Learned estimates of DFT results for possibly hypothetical materials (not first-principles results).

| Compound | Space group | Case | Theory | Remark | Result |
|---|---|---|---|---|---|
| Ga–Mg–Hf–O glass (22.3 at.% Ga, 12.8 at.% Mg, 6.2 at.% Hf and 58.7 at.% O) | - | - | ML-r2SCAN+rVV10 | a learned potential made the glass | ρ 5.5 g/cm^3 |
| cubic Zr3Pd3Ge4 | I-43d | - | ML-r2SCAN+rVV10 | - | elastic shear modulus 62 GPa |
| Cu3PSe3S | Cm | Mg on Cu's site | ML-HSE06 | further charges may be stable | E(+/0) - E_VBM 1.1 eV |
| OsBr2Cl2 | Cmmm | - | ML-r2SCAN+rVV10 | - | average electron effective mass 2.5 mₑ |
| La3Ni4Zn2 | C2/m | - | ML-r2SCAN | - | bulk resistivity at room temperature 67 uOhm cm |
| Cd2OF2 | C2/m | - | ML-r2SCAN+rVV10 | - | bulk elastic modulus 95 GPa |
| Y4Sn2TeS3 | Cm | - | ML-r2SCAN | without LO-TO splitting | ω_max(Γ) 281 cm-1 |
| monoclinic NaLiPbSnBi6 | P21/m | - | ML-r2SCAN+rVV10 | - | predicted bandgap energy 0.0 eV |
| Sr3SbP | P21/c | - | ML-r2SCAN+rVV10 | - | average electron effective mass 0.3 mₑ |
| trigonal MgAl2Sb2Se4 | P-3m1 | - | ML-HSE06 + SOC | - | m_h* 0.4 mₑ |
| rhombohedral Zr2B2Hf | R-3m | (01-15) slab | ML-r2SCAN | - | workfunction 3.8 eV |
| CsK4AgP2 | P63/mmc | - | ML-r2SCAN and r2SCAN+rVV10 | - | static k value 11 |
| cubic Cr | Im-3m | dilute Rh impurity | ML-r2SCAN | - | impurity solution energy relative to its pure element 0.2 eV |
| Cu21Si6Pd18Au7 | I4/mmm | (001) surface | ML-r2SCAN | - | energy of fluorine adsorption with the regularized-restored SCAN (r²SCAN) functional 0.6 eV |
| Hg3SbO4(BO3) | Pna21 | - | ML-r2SCANh | without LO-TO splitting | ω_max(Γ) 1254 cm-1 |
| orthorhombic RhLa2Be | Pmmn | - | ML-r2SCAN | - | predicted bandgap energy 0.0 eV |